Calculated results with some random noise added

{"compound": "monoclinic HfO2", "space_group": "P21/c", "system": "La on Hf's site next to N on O's site", "method": "approximate HSE", "remark": "the host may rearrange around La_Hf–N_O(+3)", "binding energy (positive if they attract) (La_Hf(-1) + N_O(+4) → La_Hf–N_O(+3)) [eV]": 1.4}